Machine-learning estimates, not calculations

estimated HSE06 gives diffusing I interstitials, q = +3 in tetragonal ZrO2 a rate-limiting migration barrier of 1.81 eV.
ML-predicted r2SCAN gives substitutional Sn on the Ge sublattice diffusing with a Ge vacancy in charge state 0 in Ge (space group Fd-3m) (diamond-cubic) a migration barrier of 0.94 eV.